Values estimated by a neural network for materials that may not exist (not simulated directly).

- monoclinic Ni1 Rh2 Sb3 (001) surface (P2_1/m, monoclinic): ML-RPBE CO adsorption energy (RPBE) -1.2 eV
- CsYTe2 (P63/mmc), (10-10) surface: ML-RPBE RPBE adsorption energy of N 1.6 eV
- monoclinic Ho4 Pu1 Se7 (001) surface (Cm, monoclinic): ML-BEEF-vdW, on RPBE's structures OH adsorption energy (BEEF-vdW) -1.7 eV
- rhombohedral N6 Pd2 Y5 Zr2 (0001) surface (R3m, rhombohedral): ML-r²SCAN *H2O adsorption energy ΔE from r2SCAN -0.5 eV
- cubic Au3 In1 (111) surface (Pm-3m, cubic): ML-RPBE RPBE adsorption energy of N 2.3 eV
- monoclinic K2 S5 Ti2 (010) surface (C2/c, monoclinic): an ML model of the study of adsorption in HSE06 (starting from r²SCAN's structures) E_ad of S using HSE06 0.4 eV
- orthorhombic Au2 O3 (110) surface (Fdd2, orthorhombic): an ML model of the study of adsorption in HSE06 (starting from r²SCAN's structures) E_ad of C using HSE06 2.3 eV
- rhombohedral Bi3 Cr2 Li4 Se2 (02-21) surface (R3m, rhombohedral): an ML model of the study of adsorption in HSE06 (starting from r²SCAN+rVV10's structures) ΔE_ads(CO) at the HSE06 level -0.8 eV
- orthorhombic Ru1 Zn1 (100) surface (Pmma, orthorhombic): ML-RPBE RPBE adsorption energy of N 0.0 eV
- trigonal Co1 Cu4 Mo6 Ru1 Y3 (10-10) surface (P321, trigonal): ML-RPBE RPBE adsorption energy of N -1.6 eV
- tetragonal Fe5 Ga7 (100) surface (I4mm, tetragonal): ML-r²SCAN E_ad of H using r²SCAN -0.4 eV
- orthorhombic Ga1 Ni6 Te2 (010) surface (Cmmm, orthorhombic): an ML model of the study of adsorption in HSE06 (starting from r²SCAN's structures) ΔE_ads(OH) at the HSE06 level 1.4 eV
- monoclinic Al3 Co15 Ga6 Ni2 Ti3 (10-1) surface (P2/m, monoclinic): ML-RPBE RPBE adsorption energy of H -0.7 eV
- tetragonal Mn2 N1 Zr1 (001) surface (P4/nmm, tetragonal): ML-r²SCAN E_ad of H using r²SCAN 0.1 eV
- BaSr2Pd4 (Immm), (112) surface: an ML model of the study of adsorption in HSE06 (starting from r²SCAN's structures) E_ad of F using HSE06 -2.1 eV
- HfSi39C40 (Pm), (021) surface: ML-RPBE RPBE adsorption energy of C 2.5 eV
- tetragonal Sc2 Si8 Ti1 W1 Zr6 (001) surface (P4/m, tetragonal): an ML model of the study of adsorption in HSE06+D4 (starting from r²SCAN's structures) energy of adsorption of OH from the D4-corrected HSE06 hybrid functional -2.0 eV
- IrRu2O6 (F-43m), (100) surface: ML-RPBE RPBE adsorption energy of H -1.0 eV
- Ir4Au2B3 (P1), (01-1) surface: ML-RPBE RPBE adsorption energy of H -0.4 eV
- hexagonal Ir1 Rh1 Si2 Zn4 (10-13) surface (P-6m2, hexagonal): ML-RPBE RPBE adsorption energy of C 3.3 eV
- tetragonal Ca1 La2 Pd5 (114) surface (I4/mmm, tetragonal): ML-RPBE RPBE adsorption energy of H -0.4 eV
- hexagonal N8 V1 Zr6 (10-11) surface (P6_3mc, hexagonal): ML-r²SCAN *CO adsorption energy ΔE from r2SCAN -2.1 eV
- tetragonal Ba1 Bi2 Ga1 (101) surface (P4/nmm, tetragonal): ML-RPBE CO adsorption energy (RPBE) -0.2 eV
- Al2AsP (P-4m2), (112) surface: ML-r²SCAN *CO adsorption energy ΔE from r2SCAN -0.7 eV